# A fitted model's guesses (not simulated directly)

compound  functional  remark  electron injection barrier [eV]
LiZn(100)/Si₂N₂O(010) contact  ML-r2SCAN+rVV10 with HSE06 band edges  this method failed a lab check  3.40
Nb(100)/cubic ZnS(100) contact  ML-r2SCAN+rVV10 with HSE06 band edges  this method failed a lab check  1.52
Pm-3m LaCd(110) on I41/a CaMoO4(001)  ML-r2SCAN+rVV10 with HSE06 band edges  this method failed a lab check  0.36
Sc₃InN(111)/AlGaN₂(010) [wurtzite (10-10)] contact  ML-r2SCAN+rVV10 with HSE06 band edges  this method failed a lab check  1.74
TiN(100)/KPrSe₂(101̄4) [R3̄m] contact  ML-r2SCAN+rVV10 with HSE06 band edges  this method failed a lab check; 4f levels left out  0.40
P4/mbm Mo3B2(201) on P3121 AlPO4(0001)  ML-r2SCAN+rVV10 with HSE06 band edges  this method failed a lab check  3.04
TiSi(210)/YOF(011̄2) contact  ML-r2SCAN+rVV10 with HSE06 band edges  this method failed a lab check  2.25
Ta₅N₆(0001)/Ge₂Sb₂Te₅(0001) contact  ML-r2SCAN+rVV10 with HSE06 band edges  this method failed a lab check  -0.16
Nb₅N₆(101̄0)/SiO₂(101) [P4₁2₁2] contact  ML-r2SCAN+rVV10 with HSE06 band edges  this method failed a lab check  2.66
YSi(111)/MgB₇(010) contact  ML-r2SCAN+rVV10 with HSE06 band edges  this method failed a lab check  0.94
LaRu₂(110)/ZrCoBi(110) contact  ML-r2SCAN+rVV10 with HSE06 band edges  this method failed a lab check  0.57
RuO₂(110)/Ag₃AsS₄(010) contact  ML-r2SCAN+rVV10 with HSE06 band edges  this method failed a lab check  0.70
tetragonal MoO₂(100)/GaF₃(011̄2) contact  ML-r2SCAN+rVV10 with HSE06 band edges  this method failed a lab check  2.26
YGa₂(101̄1)/Cu₂SnS₃(010) contact  ML-r2SCAN+rVV10 with HSE06 band edges  this method failed a lab check  -0.13
CuS(0001)/BaAgP(101̄0) contact  ML-r2SCAN+rVV10 with HSE06 band edges  this method failed a lab check  0.61
Gd₂BiO₂(001)/Ca₃GeO(001) contact  ML-r2SCAN+rVV10 with HSE06 band edges  this method failed a lab check; 4f levels left out  0.76